Within ML-r2SCAN+rVV10, Cs3(SH)S (space group #14) is found to have a me* of 0.45 mₑ.
As4Ge3O12 (space group I-43d) was studied in ML-r²SCAN, where its me* equals 2.04 mₑ.